Machine-learning estimates, not calculations

compound; theory; remark; result
Y3Ge5(011) (Fdd2) on a Si3Ge(110) (P-4m2) [diamond structure (100)] substrate; surrogate r2SCAN+rVV10; this method failed a lab check: work of separation; separation work 2.14 J m⁻²
Pd2B(101) (Pnnm) on a bismuth niobate (010) (Pnna) substrate; surrogate r2SCAN+rVV10; this method failed a lab check: work of separation; separation work 0.92 J m⁻²
I4/mcm Ir3Si(001) on P4/nmm SmSF(001); surrogate r2SCAN+rVV10; this method failed a lab check: work of separation; separation work 2.16 J m⁻²
copper(110) (Fm-3m) on a NdHg(111) (Pm-3m) substrate; surrogate r2SCAN+rVV10; -; separation work 2.42 J m⁻²
palladium(110) (Fm-3m) on a potassium telluride (110) (Fm-3m) substrate; surrogate r2SCAN+rVV10; this method failed a lab check: work of separation; separation work 1.25 J m⁻²
Gd2BiO2(001) (I4/mmm) on a titanium carbide (100) (Fm-3m) substrate; surrogate r2SCAN+rVV10; -; separation work 2.54 J m⁻²
P-3m1 La2O2S(0001) on I4/mmm Ba2ZrO4(001); surrogate r2SCAN+rVV10; -; separation work 0.65 J m⁻²
titanium digermanide (010) (Fddd) on an iridium(111) (Fm-3m) substrate; surrogate r2SCAN+rVV10; -; separation work 3.81 J m⁻²
TaIr3(100) (Pm-3m) on a distrontium germanide (010) (Pnma) substrate; surrogate r2SCAN+rVV10; this method failed a lab check: work of separation; separation work 3.12 J m⁻²
cobalt sulfarsenide (010) (Pca2_1) on a potassium selenide (110) (Fm-3m) substrate; surrogate r2SCAN+rVV10; -; separation work 0.44 J m⁻²
Fd-3m LaRu2(100) on Fd-3m Si(100); surrogate r2SCAN+rVV10; this method failed a lab check: work of separation; separation work 3.48 J m⁻²
Pm-3m MgAu(110) on Fm-3m Cu(110); surrogate r2SCAN+rVV10; -; separation work 2.68 J m⁻²
iron(II,III) oxide (110) (Fd-3m) on a Nb2Se3(10-1) (P2_1/m) substrate; surrogate r2SCAN+rVV10; -; separation work 0.76 J m⁻²
magnesium(0001) coating on cobalt monosilicide (110); surrogate r2SCAN+rVV10; this method has passed no lab check, and failed one on pairs that react; ideal work of separation (W_sep) 2.03 J m⁻²
P63/mmc Os(10-10) on I4/mmm Ca4As2O(001); surrogate r2SCAN+rVV10; this method failed a lab check: work of separation; separation work 2.49 J m⁻²
rhenium(0001) (P6_3/mmc) on a zinc telluride (110) (F-43m) substrate; surrogate r2SCAN+rVV10; this method failed a lab check: work of separation; separation work 1.77 J m⁻²
P-3m1 La2O3(0001) on P-31m SrSb2O6(11-20); surrogate r2SCAN+rVV10; -; separation work 1.83 J m⁻²
AgMg(110) coating on ceria(111); surrogate r2SCAN+rVV10; this method failed a lab check: a work of adhesion's change between two substrates; ideal work of separation (W_sep) 1.54 J m⁻²
Ti5Te4(100) (I4/m) on a scandium trialuminide (111) (Pm-3m) substrate; surrogate r2SCAN+rVV10; -; separation work 0.81 J m⁻²
I-42d ZnGeP2(100) on F-43m AlP(100); surrogate r2SCAN+rVV10; -; separation work 2.38 J m⁻²
thorium(100) (Fm-3m) on a FeCo(110) (Pm-3m) substrate; surrogate r2SCAN+rVV10; -; separation work 3.68 J m⁻²
tungsten mononitride (10-10) (P-6m2) on a NbIr(110) (P4/mmm) substrate; surrogate r2SCAN+rVV10; -; separation work 3.34 J m⁻²
iron monostannide (20-21) (P6/mmm) on a diniobium carbide (100) (Pnma) substrate; surrogate r2SCAN+rVV10; -; separation work 2.58 J m⁻²
zirconium oxysulfide (110) (P2_13) on a cobalt(II,III) oxide (110) (Fd-3m) substrate; surrogate r2SCAN+rVV10; -; separation work 1.92 J m⁻²
HfRu(100) (Pm-3m) on a sodium bromide (100) (Fm-3m) substrate; surrogate r2SCAN+rVV10; this method failed a lab check: work of separation; separation work 0.77 J m⁻²
indium monotelluride (110) (Fm-3m) on a pentaniobium trisilicide (110) (I4/mcm) substrate; surrogate r2SCAN+rVV10; -; separation work 2.51 J m⁻²
YZn(100) (Pm-3m) on a tantalum diarsenide (20-1) (C2/m) substrate; surrogate r2SCAN+rVV10; -; separation work 3.35 J m⁻²
titanium diboride (0001) (P6/mmm) on a silver pertechnetate (101) (I4_1/a) substrate; surrogate r2SCAN+rVV10; this method failed a lab check: work of separation; separation work 5.13 J m⁻²
Cmcm YGe3(021) on Cmc21 ZrGeTe4(010); surrogate r2SCAN+rVV10; this method failed a lab check: work of separation; separation work 0.61 J m⁻²
silicon(111) (Fd-3m) on a magnesium iodide (0001) (P-3m1) substrate; surrogate r2SCAN+rVV10; -; separation work 0.3 J m⁻²
zirconium(0001) coating on calcium fluoride (111); surrogate r2SCAN+rVV10; this method failed a lab check: a work of adhesion's change between two substrates; ideal work of separation (W_sep) 0.78 J m⁻²
magnesium(10-10) (P6_3/mmc) on a Ru5Si3(110) (Pbam) substrate; surrogate r2SCAN+rVV10; -; separation work 3.04 J m⁻²